Estimates, from a fitted model

For each compound: ML-estimated formation energy [eV atom⁻¹]; ML-estimated Young's modulus [GPa]; ML-estimated bulk modulus [GPa]
GaH<sub>3</sub> = 0.17 19 8.8
CuLu = -0.24 100 84
CaTb<sub>2</sub> = -0.02 36 28.3
CaTe<sub>6</sub>O<sub>13</sub> = -1.4 61 44.2
CuY<sub>2</sub>SrO<sub>5</sub> = -3.1 170 133
Zn2Sb = -0.04 46 52
SnCu<sub>2</sub> = -0.05 110 103
CsNaO = -1.3 32 29.3
NORbSi = -1.9 90 70
Cu<sub>2</sub>AgO<sub>2</sub> = -0.54 51 104
EuSb₂P₄ = -0.46 50 36.9
Pd<sub>2</sub>C = 0.10 120 172
AgGdO<sub>2</sub> = -2.4 80 108
RuZrO<sub>4</sub> = -2.4 240 226
SnCrSm<sub>2</sub> = -0.50 72 62
Cs2KAlF6 (R-3m) = -3.5 45 34.7
BaCuTl = -0.26 36 35.1
WPdCu<sub>2</sub>Y<sub>12</sub>O<sub>24</sub> = -3.3 170 151
Rb<sub>2</sub>PI<sub>3</sub>Br<sub>2</sub> = -1.0 14 11.0
Mn<sub>2</sub>Sm = -0.07 80 67
AlPd3 = -0.67 170 173
AlMg<sub>3</sub>Sb<sub>3</sub> = -0.38 51 39.9
Co2.85Fe0.15Mo (P63/mmc) = -0.04 290 233
HoBrO = -3.3 69 46.6